# Learned estimates of DFT results (not simulated directly)

ML-r²SCAN+rVV10 gives a Ta₃B₂(110) (P4/mbm)/potassium chloride (110) (Fm-3m) stack a dipole-induced potential shift at the interface of 2.80 eV.

ML-r²SCAN+rVV10 predicts that P21/c Ca3WO6(001) on P42/mnm MgF2(100) has a dipole-induced potential shift at the interface of -2.31 eV.

ML-r²SCAN+rVV10 gives P3121 Te(10-10) on Ama2 Sr2SnS4(100), fit 2 a dipole-induced potential shift at the interface of 0.55 eV.

ML-r²SCAN+rVV10 predicts that a lead selenide (100) (Fm-3m)/lead chloride (100) (Pnma) stack has a dipole-induced potential shift at the interface of -0.47 eV.

ML-r²SCAN+rVV10 gives a sodium arsenide (0001) (P6₃/mmc)/cesium sulfide (001) (Pnma) stack a dipole-induced potential shift at the interface of 0.81 eV.

ML-r²SCAN+rVV10 predicts that I-42d AgGaS2(101) on Fd-3m Ca2Nb2O7(110) has a dipole-induced potential shift at the interface of 1.33 eV.

ML-r²SCAN+rVV10 gives a magnesium cyanamide (01-12) (R-3m)/beryllium sulfide (111)A (F-43m) stack, fit 2 a dipole-induced potential shift at the interface of -1.45 eV.

ML-r²SCAN+rVV10 predicts that a CuMnAs(001) (P4/nmm)/beryllium selenide (110) (F-43m) stack has a dipole-induced potential shift at the interface of 0.13 eV.

ML-r²SCAN+rVV10 gives a HoAuSn(110) (F-43m)/Si₃Ge(112) (P-4m2) [diamond structure (110)] stack a dipole-induced potential shift at the interface of -0.87 eV.

ML-r²SCAN+rVV10 predicts that a lutetium nitride (100) (Fm-3m)/Sr₃GaN₃(0001) (P6₃/m) stack has a dipole-induced potential shift at the interface of 0.93 eV.

ML-r²SCAN+rVV10 gives a lead selenide (100) (Fm-3m)/cesium fluoride (100) (Fm-3m) stack a dipole-induced potential shift at the interface of 1.57 eV.

ML-r²SCAN+rVV10 gives a nickel(II) sulfide (11-20) (R3m)/indium phosphide (110) (F-43m) stack a dipole-induced potential shift at the interface of 0.87 eV.

ML-r²SCAN+rVV10 gives a Ru₄Si₃(010) (Pnma)/sodium chloride (100) (Fm-3m) stack a dipole-induced potential shift at the interface of 1.28 eV.

ML-r²SCAN+rVV10 gives a NbGa₃(112) (I4/mmm)/KInTe₂(211) (I4/mcm) stack a dipole-induced potential shift at the interface of 0.51 eV.

ML-r²SCAN+rVV10 gives an actinium oxybromide (001) (P4/nmm)/silica(001) (P4₁2₁2) stack a dipole-induced potential shift at the interface of -1.91 eV.

ML-r²SCAN+rVV10 predicts that a potassium magnesium hydride (110) (Pm-3m)/Cu₂CdSnTe₄(101) (I-42m) stack has a dipole-induced potential shift at the interface of -1.14 eV.

ML-r²SCAN+rVV10 predicts that a niobium monoboride (010) (Cmcm)/barium antimonate (10-11) (P-31m) stack has a dipole-induced potential shift at the interface of -0.10 eV.

ML-r²SCAN+rVV10 predicts that I4/mmm Ca4As2O(001) on Pm-3m BaZrO3(110) has a dipole-induced potential shift at the interface of 0.42 eV.

ML-r²SCAN+rVV10 gives a potassium fluoride (100) (Fm-3m)/tantalum(V) nitride (001) (Cmcm) stack a dipole-induced potential shift at the interface of -2.48 eV.

ML-r²SCAN+rVV10 predicts that a zirconia(001) (P4₂/nmc)/indium phosphide (110) (F-43m) stack has a dipole-induced potential shift at the interface of -0.12 eV.

ML-r²SCAN+rVV10 predicts that Fd-3m C(100) on Fd-3m La2Zr2O7(110) has a dipole-induced potential shift at the interface of 2.20 eV.

ML-r²SCAN+rVV10 predicts that Fm-3m RbF(100) on I-42m Cu2CdGeTe4(001) has a dipole-induced potential shift at the interface of -1.74 eV.

ML-r²SCAN+rVV10 predicts that Fm-3m HfN(100) on R-3m RbPrSe2(10-11) has a dipole-induced potential shift at the interface of -0.03 eV.

ML-r²SCAN+rVV10 predicts that a silver thiophosphate (010) (Pmn2₁)/Si₂CN₄(100) (Aea2) stack has a dipole-induced potential shift at the interface of -0.28 eV.